Properties predicted by machine learning for possibly hypothetical materials (not calculations).

ML-r2SCAN with HSE06 band edges predicts that the point defect Ir_Si in thortveitite-type In₂O₇Si₂ (remark: further charges may be stable) has a (0/-) level relative to the valence band maximum of 3.64 eV.
ML-r2SCAN+rVV10 predicts that orthorhombic Br₅Ca₃I [Cmmm, No. 65] has an E_form of -2.22 eV per atom.
ML-r2SCAN on a learned potential's paths gives O migration by the vacancy mechanism in Cd2Ti3O8 [P4332] (charge: -2, path: the easiest) an E_mig of 0.75 eV.
ML-r2SCAN predicts that tetragonal GeInNbO₆ [P4₂nm, No. 102] has a modulus of rigidity of 101 GPa.
ML-r2SCAN+rVV10 with HSE06 band edges predicts that TiO₂ (100) [P4₂/mnm] on a CdTe (100) substrate, fit 2 has a valence-band offset (TiO₂ minus CdTe) of -2.82 eV.
ML-r2SCAN predicts that the (301) surface of tetragonal Ir₈V [I4/mmm, No. 139] has a work function of 5.40 eV.
ML-r2SCAN gives monoclinic As₄GeSnZn₂ [P2₁/c, No. 14] (at 300 kelvin) an isotopically pure lattice thermal conductivity of 12.7 W/m-K.
ML-r2SCAN gives monoclinic GaIrNb [P2/c, No. 13] a predicted band gap of 0.00 eV.
ML-r2SCAN predicts that In and Sn on each other's sites in tetragonal BeIn₂P₄Sn [I4̄2m, No. 121] (charge: 0) has a site-exchange energy for two neighboring atoms of 0.16 eV.
ML-r2SCAN gives GaZr/a-SiO₂ (remark: a learned potential made the glass; this method failed a lab check) an effective work function of the metal on the dielectric of 4.00 eV.
ML-r2SCAN gives Cs5BaZnSb3O10 [C2/c] an effective hole mass of 5.8 m₀.
an ML model of a dielectric-dependent hybrid with spin–orbit coupling gives β-Al₁.₂₅In₀.₅Ga₀.₂₅O₃/β-(AlₓGa₁₋ₓ)₂O₃ (x = 0.625) grown on β-Al₁.₂₅In₀.₅Ga₀.₂₅O₃(010) (remark: this method failed a lab check) a valence-band offset (β-Al₁.₂₅In₀.₅Ga₀.₂₅O₃ minus β-Al₁.₂₅Ga₀.₇₅O₃) of -0.09 eV.
an ML model of the study of adsorption in HSE06+D4 (starting from r2SCAN's structures) predicts that the (001) surface of tetragonal Cr₃NSn [P4̄m2, No. 115] has a ΔE_H* (HSE06+D4) of -0.24 eV.
ML-r2SCAN+rVV10 gives tetragonal Ag₄ScSi₂Te₈Ti [P4̄m2, No. 115] an electron effective mass m* of 1.51 m₀.
ML-r2SCAN gives amorphous Si₀.₄₃Sr₀.₃₉Y₀.₁₈Ox (remark: a learned potential made the glass) a form. energy of -3.27 eV per atom.
ML-RPBE gives the (01-15) surface of Co6NiPN4 [R3] a RPBE-calculated nitrogen adsorption energy ΔE_N* of 0.34 eV.